Ag3GaI4 (Cm); ML-HSE06+D3; ΔHf: -0.3 eV/atom
Li7AsN4 (P-43m); ML-DFT (r2SCAN); average linear thermal expansion coefficient at room temperature: 20 ×10⁻⁶ K⁻¹
monolayer TiS3/Cd(0001) interface; ML-r²SCAN+rVV10; unrelaxed W_sep: 0.6 J m⁻²
ThNp3O8 (Pm-3m); ML-DFT (r2SCAN); effective hole mass: 8 mₑ